Machine-learning estimates for possibly hypothetical materials (not first-principles results).

When CaCu4Ti8 (I4/mmm) is calculated with ML-r2SCAN, the phonon-limited resistivity at 300 K is 93 μΩ cm.
When Ba2Sr4Si3O12 (C2) is calculated with ML-r2SCAN, the electronic permittivity by r2SCAN is 3.12.
We ran ML-HSE06 on LaAg(SeO4)2 (P-1) and found that its predicted band gap is 4.14 eV.
When Cd3TeS2 (Cmc21) is calculated with ML-r²SCAN+rVV10, the predicted band gap is 1.39 eV.
When a Zr2ON2(110) slab (I4/mmm) (from the bulk band edges) is calculated with ML-HSE06, the ionization energy is 5.53 eV.
We ran ML-r²SCAN+rVV10 on P-421m BaSe3(100) on Pm-3m BaSnO3(100) (remark: this method failed a lab check) and found that its work of separation is 0.77 J/m².
We ran ML-r²SCAN+rVV10 on Ir(001) on BeAl2O4(100) (olivine structure) (remark: this method failed a lab check) and found that its work of separation is 2.05 J/m².
We ran ML-r2SCAN on a Rh3InPbS2(10-14) slab (R-3m) and found that its work function is 4.56 eV.
When a Na2Sn3O7(210) slab (Pnma) is calculated with ML-r2SCAN, the surface energy is 1.21 J/m2.
We ran ML-r²SCAN+rVV10 on a La2AcSe(010) slab (Cmcm) and found that its work function is 2.86 eV.
We ran ML-r2SCAN on InGaO3 (Pnma) and found that its static dielectric constant is 19.1.
We ran ML-r²SCAN with HSE06 band edges on O_i in Zr3GeO8 (I-42m) (in the growth that favours it most) (remark: further charges may be stable) and found that its formation energy with Fermi level in mid gap is 2.54 eV.